Surrogate-model predictions

I4_1/amd WB(001)/I4/mcm W5Si3(100) / ML-predicted r2SCAN+rVV10 / work of separation: 2.99 J/m²
Im-3m Mo(110) on P6/mmm AlB2(10-11) / ML-predicted r2SCAN+rVV10 / work of separation: 4.13 J/m²
Pm-3n Cr3Si(100)/Pnma Sr3SiO(010) / ML-predicted r2SCAN+rVV10 (remark: this method failed a lab check: work of separation) / work of separation: 1.68 J/m²
I4/mcm CuAl2(110)/P4/mmm BaNb7O9(001) / ML-predicted r2SCAN+rVV10 / work of separation: 1.22 J/m²
Pm-3m YZn(100) on Pnma Cr3C(001) / ML-predicted r2SCAN+rVV10 / work of separation: 3.82 J/m²
I222 Ag2BaSnS4(010)/P-3m1 SrZn2P2(0001) / ML-predicted r2SCAN+rVV10 / work of separation: 0.52 J/m²
I-4 InPS4(100)/C2/c SrAl4O7(100) / ML-predicted r2SCAN+rVV10 / work of separation: 0.67 J/m²
P4_2/n Nb3Si(100)/R-3m MoB2(10-11) / ML-predicted r2SCAN+rVV10 / work of separation: 4.53 J/m²
Fddd TiGe2(010)/P6_3/mmc Hf(0001) / ML-predicted r2SCAN+rVV10 / work of separation: 3.49 J/m²
Fm-3m YP(100)/P4_2/mmc PtS(112) / ML-predicted r2SCAN+rVV10 (remark: this method failed a lab check: work of separation) / work of separation: 1.7 J/m²
Fd-3m YRh2(110)/Fm-3m RbI(110) / ML-predicted r2SCAN+rVV10 (remark: this method failed a lab check: work of separation) / work of separation: 0.8 J/m²
CaCO3(10−14)/Ca(001) interface / ML-predicted r2SCAN+rVV10 (remark: this method failed a lab check: a work of adhesion's change between two substrates) / work of separation: 0.85 J/m²
Pm-3m VRh3(110)/I4/mmm Sr2ZnN2(001) / ML-predicted r2SCAN+rVV10 (remark: this method failed a lab check: work of separation) / work of separation: 2.58 J/m²
Fm-3m NbN(100)/R-3c LaCuO3(11-20) / ML-predicted r2SCAN+rVV10 / work of separation: 4.44 J/m²
I4_1md NbP(101)/R-3m PtCoO2(01-12) / ML-predicted r2SCAN+rVV10 / work of separation: 2.93 J/m²
Fm-3m ThSe(100)/Pnma Sb2Se3(101) / ML-predicted r2SCAN+rVV10 (remark: this method failed a lab check: work of separation) / work of separation: 1.13 J/m²
P4_132 Ta3Al2C(100)/C2/m Nb2Se(001) / ML-predicted r2SCAN+rVV10 / work of separation: 2.38 J/m²
Fm-3m Rh(111) on P42/mnm SnO2(101) / ML-predicted r2SCAN+rVV10 (remark: this method failed a lab check: work of separation) / work of separation: 2.1 J/m²
Fm-3m InTe(111)/P-3m1 Ba3MgNb2O9(0001) / ML-predicted r2SCAN+rVV10 (remark: this method failed a lab check: work of separation) / work of separation: 0.92 J/m²
Y2Si2O7(110)/Ru(0001) interface / ML-predicted r2SCAN+rVV10 (remark: this method failed a lab check: a work of adhesion's change between two substrates) / work of separation: 1.08 J/m²
Immm Ti3B4(001)/Cmc2_1 K2Se3(110) / ML-predicted r2SCAN+rVV10 (remark: this method failed a lab check: work of separation) / work of separation: 2.28 J/m²
Fm-3m HfC(100)/I4/mmm Ba4Sb2O(101) / ML-predicted r2SCAN+rVV10 (remark: this method failed a lab check: work of separation) / work of separation: 0.84 J/m²
F-43m GaSb(110)/P6_3/mmc BaAgP(10-10) / ML-predicted r2SCAN+rVV10 / work of separation: 0.74 J/m²
Pnma YCuS2(100)/Pnma GeSe(100) / ML-predicted r2SCAN+rVV10 / work of separation: 0.3 J/m²